These calculated values have been blurred a little, so none is exact

| Formula | Symmetry | Case | Theory | Depth of the 0/-1 level below the CBM [eV] |
|---|---|---|---|---|
| HfSiO4 | I41/amd | Ti substituting for Hf paired with the F-on-O substitution at nearest-neighbour distance | approximate HSE06 | 1.37 |